Estimates for ideal, clean interfaces

With estimated r2SCAN+rVV10, we obtain for hexagonal BeO(10-10) on top of orthorhombic BeO2H2(001) a work of separation of 1.16 J/m².